Machine-learning estimates, not calculations

formula & functional & remark & work of separation [J/m²] \\
\hline
Sr-terminated SrZrO$_{3}$(101)–Tl(0001) interface & ML-estimated r²SCAN+rVV10 & this method failed a lab check: a work of adhesion's change between two substrates & 0.62 \\
BP(100) (F$\bar{4}$3m) with a PbTe(100) (Fm$\bar{3}$m) overlayer & ML-estimated r²SCAN+rVV10 & - & 1.55 \\
ZrO$_{2}$(100) (P4$_{2}$/nmc) with an YPt$_{2}$(111) (Fd$\bar{3}$m) overlayer & ML-estimated r²SCAN+rVV10 & this method failed a lab check: work of separation & 2.1 \\
ZnTe(110) (F$\bar{4}$3m) with a CoSi(110) (P2$_{1}$3) overlayer & ML-estimated r²SCAN+rVV10 & this method failed a lab check: work of separation & 0.96 \\